Estimated by a model fitted to DFT

| formula | system | functional | remark | transition level above valence band (+1/0) [eV] |
|---|---|---|---|---|
| baddeleyite-type HfO$_{2}$ | In–vacancy defect pair (In$_{\mathrm{Hf}}$–v$_{\mathrm{Hf}}$) | ML-HSE | shallow levels aren't counted | 0.66 |